Neural-network predictions for real and hypothetical materials

Crystal; Symmetry; Method; Direct absorption onset at α = 10 μm⁻¹ [eV]
C10H28Cl4N4O4; P-1, No. 2; ML-r2SCAN+rVV10 shifted to the HSE06 gap; 7.53
MoLi6N4; P42/nmc, No. 137; ML-r2SCAN shifted to the HSE06 gap; 4.29
Co2PbBr6; C2/m, No. 12; ML-r2SCAN+rVV10 shifted to the HSE06 gap; 4.09
As2OTe2; C2/m, No. 12; ML-r2SCAN shifted to the HSE06 gap + SOC; 1.43
Re2Cr2SrBaSe12; Cm, No. 8; ML-r2SCAN+U shifted to the HSE06 gap; 1.92
Ga3AsS3; R3c, No. 161; ML-r2SCAN shifted to the HSE06 gap; 3.63
KMgCd3Sb3; P21; ML-r2SCAN+rVV10 shifted to the HSE06 gap; 1.83
Rh2PtK2O6; C2/m, No. 12; ML-r2SCAN shifted to the HSE06 gap; 3.54